Estimates for ideal, clean interfaces

When P4/mmm FeNi(001) on Fm-3m Rb2Se(110) is calculated with estimated r²SCAN+rVV10 (remark: this method failed a lab check: work of separation), the work per unit area to separate the interface into two free surfaces is 0.82 J/m². We ran estimated r²SCAN+rVV10 on a hexagonal boron nitride (0001)/tetragonal thallium indium diselenide (211) junction and found that its work per unit area to separate the interface into two free surfaces is 0.28 J/m². We ran estimated r²SCAN+rVV10 on a C15 YPt2(110)/cubic TiW(110) [bcc (110)] junction and found that its work per unit area to separate the interface into two free surfaces is 4.25 J/m². We ran estimated r²SCAN+rVV10 on an orthorhombic Pt2Ge3(100)/trigonal Zr5Te6(10-10) junction and found that its work per unit area to separate the interface into two free surfaces is 1.86 J/m². We ran estimated r²SCAN+rVV10 on Pm-3m ScRh3(100) on Fd-3m LaPt2(100) and found that its work per unit area to separate the interface into two free surfaces is 3.83 J/m². We ran estimated r²SCAN+rVV10 on a rhombohedral Ba3As2O8(0001)/tetragonal neodymium oxybromide (001) junction and found that its work per unit area to separate the interface into two free surfaces is 0.24 J/m². When an iron(110) coating on Sr-terminated orthorhombic perovskite-structured strontium zirconate (010) is calculated with estimated r²SCAN+rVV10 (remark: this method failed a lab check: a work of adhesion's change between two substrates), the reversible work per unit area to separate the interface into two free surfaces is 1.4 J/m². When a rock-salt holmium monosulfide (100)/orthorhombic V6Si5(010) junction is calculated with estimated r²SCAN+rVV10, the work per unit area to separate the interface into two free surfaces is 2.09 J/m².